melt-quenched amorphous (Al<sub>2</sub>O<sub>3</sub>)<sub>0.271</sub>(BaO)<sub>0.386</sub>(Nb<sub>2</sub>O<sub>5</sub>)<sub>0.157</sub>(SiO<sub>2</sub>)<sub>0.186</sub> was studied in ML-r2SCAN+rVV10 (remark: a learned potential made the glass), where its formation energy equals -3.2 eV/atom.